Approximate values from a learned model for materials that may not exist (not calculations).

Formula & Symmetry & Case & Theory & Remark & Result \\
\hline
Pd$_2$B/GaSb(110) interface & - & - & ML-r²SCAN with HSE06 band edges & this method failed a lab check & Schottky barrier height for electrons 0.36 eV \\
amorphous Ge67Ni33 oxide & - & - & ML-r2SCAN & a learned potential made the glass & static dielectric constant ε$_0$ 8.1 \\
Cu$_2$CdSiTe$_4$ & No. 121 & substitutional N impurity at the Te site (N$_{\mathrm{Te}}$) & ML-r²SCAN+rVV10 with HSE06 band edges & further charges may be stable & (−/0) acceptor level above the valence band 0.03 eV \\
FeCdZn$_2$Se$_4$ & No. 82 & - & ML-GW (G0W0 from r²SCAN) & - & predicted energy gap 1.38 eV \\
amorphous W49Se36Pb15 oxide & - & - & ML-r²SCAN+rVV10 & a learned potential made the glass & volumetric mass density 5.77 g/cc \\
HgAlAsTe & No. 160 & Al on the Hg site (Al$_{\mathrm{Hg}}$) & ML-HSE06 & further charges may be stable & (0/+) donor level above the valence band 0.83 eV \\
TiNi$_2$Ga/CdSe(0001) interface & - & - & ML-r2SCAN & - & interface energy E$_{int}$ 0.19 J/m^2 \\
BaCaY3In3S11 & P21/c & - & ML-r²SCAN+rVV10 & - & m$_h$ 1.33 mₑ \\
Sr$_2$GaV$_3$O$_{11}$(100) & No. 2 & from the bulk band edges & ML-r2SCAN & - & IP 7.73 eV \\
NiAgRh & Pnma & - & ML-r2SCAN & - & predicted energy gap 0.00 eV \\
Sc$_2$Mo$_3$Si & No. 194 & - & ML-PBEsol & - & bulk modulus B 164 GPa \\
MnTa$_3$Ga$_2$ & No. 15 & - & ML-r2SCAN & - & predicted energy gap 0.00 eV \\
Ca$_3$MgI$_9$Cl$_3$(0001) & No. 157 & - & ML-r²SCAN+rVV10 & - & γ$_{surf}$ 0.10 J/m^2 \\
Ba$_2$InN(132) & No. 63 & - & ML-r2SCAN & - & WF 2.34 eV \\
glassy Ge-Ta-O-N (cation ratio Ge:Ta = 94:6, N/(N+O) = 0.22) & - & - & ML-r2SCAN & a learned potential made the glass & predicted energy gap including band tails 2.65 eV \\
K$_2$NiMnF$_6$ & No. 33 & - & ML-HSE06, on the structure from r²SCAN+U & - & electronic contribution to the dielectric constant 2.19 \\
CaZnPb(20$\bar{2}$3) & No. 186 & - & ML-r2SCAN & - & γ$_{surf}$ 0.82 J/m^2 \\
Cs$_2$Cu$_3$F$_8$ & No. 12 & - & ML-r2SCAN & - & predicted energy gap 1.26 eV \\
Ta2Ti2Nb4B6W & P2/m & (001) surface & ML-r2SCAN & - & γ$_{surf}$ 3.37 J/m^2 \\
ZrAgHBr4 & Ima2 & - & ML-r²SCAN+rVV10 & - & m$_h$ 2.31 mₑ \\
K2LiV5O14·5H2O & P-1 & - & ML-r2SCAN & - & bulk modulus B 27.6 GPa \\
ScCrF$_6$ & No. 115 & - & ML-r²SCAN+U+rVV10 & without LO-TO splitting & ω$_{max}$(Γ) 660 cm⁻¹ \\
Ca8As5I & I-4 & (101) surface & ML-r²SCAN+rVV10 & - & γ$_{surf}$ 0.85 J/m^2 \\
ZnHf$_2$O$_5$ & No. 63 & Zn vacancy diffusion, ion charge: 2, path: the easiest & ML-r²SCAN on a learned potential's paths & - & barrier height for migration 1.10 eV \\